Values estimated by a neural network for known or invented materials (not calculations):

With ML-r2SCAN, we obtain for S-doped W at 500 K a grain-boundary segregation free energy ΔG_seg of -2.94 eV.

With ML-r2SCAN, we obtain for Zr-doped Ag at 400 K a grain-boundary segregation free energy ΔG_seg of -0.19 eV.

Calculations on N-doped Cu at 450 K with ML-r2SCAN yield a grain-boundary segregation free energy ΔG_seg of -0.66 eV.

Calculations on O-doped Cu at 650 K with ML-r2SCAN yield a grain-boundary segregation free energy ΔG_seg of -0.83 eV.